## LaFeCo3Si (space group C2/m)
ML-r²SCAN results
real part ε_1 of the complex permittivity for 633 nm light: -1.1

## Sr6CoN (space group C2/m)
ML-r2SCAN+rVV10 results
real part ε_1 of the complex permittivity for 633 nm light: -1.8

## Y2PtAu3 (space group Fmmm)
ML-r²SCAN results
real part ε_1 of the complex permittivity for 633 nm light: -2.7

## Y2InSn2 (space group P4/mbm)
ML-r²SCAN results
real part ε_1 of the complex permittivity for 633 nm light: 2.0

## MgZr3Mn2 (space group P4/mmm)
ML-r²SCAN results
real part ε_1 of the complex permittivity for 633 nm light: -3.6

## ZrGaCuIn (space group F-43m)
ML-r²SCAN results
real part ε_1 of the complex permittivity for 633 nm light: 8.8

## Eu2B15Ir3Ru3 (space group Ima2)
ML-r²SCAN results
real part ε_1 of the complex permittivity for 633 nm light: 7.8

## ordered Mg0.5Zn2.5Pd (space group Pbam)
ML-r²SCAN results
real part ε_1 of the complex permittivity for 633 nm light: -10.9

## LaNiRhSbAu (space group P4/nmm)
ML-r²SCAN results
real part ε_1 of the complex permittivity for 633 nm light: -1.2

## MgTa4Ag4 (space group P2/m)
ML-r²SCAN results
real part ε_1 of the complex permittivity for 633 nm light: -7.1

## CaAgPb (space group P63mc)
ML-r²SCAN results
real part ε_1 of the complex permittivity for 633 nm light: 11.3

## ordered Ba0.5Sr0.5Si3Ni2 (space group Cmcm)
ML-r²SCAN results
real part ε_1 of the complex permittivity for 633 nm light: 2.6

## PtCo4Si (space group C2/m)
ML-r²SCAN results
real part ε_1 of the complex permittivity for 633 nm light: -6.6

## ZrVFe (space group Imma)
ML-r²SCAN results
real part ε_1 of the complex permittivity for 633 nm light: -1.8

## Ni5InGa2 (space group I4/mmm)
ML-r2SCAN+rVV10 results
real part ε_1 of the complex permittivity for 633 nm light: -6.4

## Y2Hf8Fe3Re8Rh3 (space group P4/mmm)
ML-r²SCAN results
real part ε_1 of the complex permittivity for 633 nm light: 3.4

## Ta3VC2As2 (space group P3m1)
ML-r²SCAN results
real part ε_1 of the complex permittivity for 633 nm light: -0.6

## Ba2Ag2Zn3 (space group C2/m)
ML-r²SCAN results
real part ε_1 of the complex permittivity for 633 nm light: -8.2

## NdCo2O4 (space group I41/a)
ML-r²SCAN results
real part ε_1 of the complex permittivity for 633 nm light: 3.4

## BiPdScSe3 (space group P21/m)
ML-r²SCAN results
real part ε_1 of the complex permittivity for 633 nm light: 15.8

## HfAl4Zn3GaPd2Pt3 (space group P3m1)
ML-r²SCAN results
real part ε_1 of the complex permittivity for 633 nm light: -1.4

## ScAu5Ni4 (space group P4/mmm)
ML-r²SCAN results
real part ε_1 of the complex permittivity for 633 nm light: -5.6

## Mg2Zr6Au (space group P42/mnm)
ML-r²SCAN results
real part ε_1 of the complex permittivity for 633 nm light: -4.5

## Ni8ZnAl2 (space group C2/m)
ML-r²SCAN results
real part ε_1 of the complex permittivity for 633 nm light: -9.3